Pd4Se (100) contact to SrCN2 (01-12)
functional: ML-r2SCAN+rVV10 with HSE06 band edges
remark: this method failed a lab check
barrier height ΦBn: 2.6 eV

CoGa (110) contact to IrAs3 (100)
functional: ML-r2SCAN+rVV10 with HSE06 band edges
remark: this method failed a lab check
barrier height ΦBn: 1.0 eV

Nb2Se (100) contact to SiO2 (101) [P41212]
functional: ML-r2SCAN+rVV10 with HSE06 band edges
remark: this method failed a lab check
barrier height ΦBn: 2.6 eV

Al (111) contact to In2Si2O7 (110)
functional: ML-r2SCAN+rVV10 with HSE06 band edges
remark: this method failed a lab check
barrier height ΦBn: 0.3 eV

MgPd (111) contact to TlSe (100)
functional: ML-r2SCAN+rVV10 with HSE06 band edges
remark: this method failed a lab check
barrier height ΦBn: 0.2 eV

I41/amd YSi2(001) on Pm-3m BaZrO3(100)
functional: ML-r2SCAN+rVV10 with HSE06 band edges
remark: this method failed a lab check
barrier height ΦBn: 1.2 eV

Sc2C (0001) contact to BP (110)
functional: ML-r2SCAN+rVV10 with HSE06 band edges
remark: this method failed a lab check
barrier height ΦBn: 1.3 eV

Au (111) contact to BaSiN2 (010)
functional: ML-r2SCAN+rVV10 with HSE06 band edges
remark: this method failed a lab check
barrier height ΦBn: 3.8 eV

W5Si3 (110) contact to As2SO6 (001)
functional: ML-r2SCAN+rVV10 with HSE06 band edges
remark: this method failed a lab check
barrier height ΦBn: 2.8 eV

ZrSi2 (001) contact to NbRuSb (110)
functional: ML-r2SCAN+rVV10 with HSE06 band edges
remark: this method failed a lab check
barrier height ΦBn: 0.3 eV

P4/mbm Nb3Si2(110) on P63/m Si3N4(10-10), fit 3
functional: ML-r2SCAN+rVV10 with HSE06 band edges
remark: this method failed a lab check
barrier height ΦBn: 3.4 eV

Al (100) contact to BiAlO3 (11-20)
functional: ML-r2SCAN+rVV10 with HSE06 band edges
remark: this method failed a lab check
barrier height ΦBn: 0.5 eV

NiSi (111) contact to tetragonal ZrO2 (001)
functional: ML-r2SCAN+rVV10 with HSE06 band edges
remark: this method failed a lab check
barrier height ΦBn: 1.2 eV

Pt3Si (10-1) contact to ZnSnF6 (01-12)
functional: ML-r2SCAN+rVV10 with HSE06 band edges
remark: this method failed a lab check
barrier height ΦBn: 0.8 eV

Ti3B4 (001) contact to AlSb (110)
functional: ML-r2SCAN+rVV10 with HSE06 band edges
remark: this method failed a lab check
barrier height ΦBn: 1.0 eV

IrO2 (100) contact to BaCu2O2 (100)
functional: ML-r2SCAN+rVV10 with HSE06 band edges
remark: this method failed a lab check
barrier height ΦBn: 1.7 eV